trigonal Ni₃MnTe₄ (P3̄m1, trigonal), paired Ni-on-Mn and Mn-on-Ni antisites, charge: 0 by ML-r2SCAN meta-GGA => close anti-site pair energy 0.60 eV
tetragonal La₄Au₃Pb (P4/mmm, tetragonal) by ML-DFT (PBEsol) => elastic shear modulus 19.2 GPa